ML estimates (not simulated directly).

Calculations on Yb3Pd4Ge4 (Immm) with ML-GGA-PBEsol yield a K_0 of 109 GPa.
Calculations on Ba₇In₁₃ (#164) with ML-GGA-PBEsol yield a shear modulus μ of 20.2 GPa.
Calculations on a Ba₀.₅Pb₀.₅Hf₀.₇₅Ti₀.₂₅O₃/YIn₀.₅Lu₀.₅O₃ heterostructure, pseudomorphic on Ba₀.₅Pb₀.₅SnO₃(001) with an ML model of a dielectric-dependent hybrid + spin-orbit coupling (remark: this method failed a lab check) yield a conduction band offset ΔE_c (positive if lower in Ba₀.₅Pb₀.₅Hf₀.₇₅Ti₀.₂₅O₃) of 1.68 eV.
Calculations on In6IrRh (C2/m) with ML-r²SCAN yield a ρ(300 K) of 31.9 μΩ·cm.
Calculations on Na₃LiIn₃Ge₃O₁₂(OH) (#161) with ML-HSE yield a predicted VBM–CBM gap of 4.11 eV.
With ML-r²SCAN with HSE06 band edges, we obtain for Al on Si's site in Ag2BeSiSe4 (I-42m) (in the growth that favours it most) (remark: further charges may be stable) a formation energy with the Fermi level at midgap of -0.20 eV.
With ML-r²SCAN+U, we obtain for Cu6B12O25 (C2) (remark: without LO-TO splitting) a highest-frequency Γ mode without LO–TO splitting of 1336 1/cm.
With ML-r²SCAN, we obtain for KCa₁₂Ge₄O₁₈(SO₄)₂F (#166) a static dielectric constant of 9.7.
Calculations on TiSb₂/CdS(10-10) with ML-r²SCAN yield a γ_int of 0.39 J m-2.
Calculations on a CaSnF₆(01-12)/SrZnO₂(001) junction, fit 2 with ML-r²SCAN+rVV10 with HSE06 band edges yield a valence band offset ΔE_v (positive if lower in SrZnO₂) of -4.11 eV.
With an ML model of a learned potential, we obtain for amorphous Si₀.₈₃Ta₀.₁₇O₁.₅₆₉N₀.₃₄₄ a specific mass of 3.30 g cm⁻³.
With ML-r²SCAN+rVV10, we obtain for La₃Au₂Sb₃ (#194) an ω_p of 0.74 eV.